Estimates, from a fitted model

# ML-estimated bulk modulus B [gigapascals]; ML-estimated heat of formation [eV/atom]; ML-estimated thermal conductivity [W/(m K)]; ML-estimated fusion temperature [K]; ML-estimated Debye temperature [K]
NaV2Ho2 = 39.3 0.08 7.5 1139 198
Sr8MoP6O9 = 62 -2.4 1.77 1647 331
NiBiIO2 = 47.2 -1.0 1.71 1229 194
La2Lu2MgH14 = 67 -0.54 2.75 1178 416
GaPH4N2O4 = 42.6 -1.4 1.79 780 448
Mg0.96Mn0.04O2H2 = 41.3 -1.9 12.9 995 570
AgFe = 113 0.25 52 1327 276
Er2P5 = 81 -1.0 2.82 1604 342
cubic Ca0.91Fe0.09O (Fm-3m, #225) = 120 -3.1 5.4 2237 608
Tl0.44Pb0.56F3.3 = 38.5 -1.9 1.31 684 207
ZrOCl = 40.7 -2.8 4.40 1363 287
Li0.66K0.34TmSiO4 = 110 -3.4 2.49 1826 490
cubic Eu1.9Mn2Cd0.1O7 (Fd-3m, #227) = 200 -2.6 3.40 1919 484
TaRe = 287 -0.46 78 3455 354
Nd2Ni12P7 = 171 -0.80 5.2 1577 419
La2FeO4 = 126 -3.1 2.40 1990 382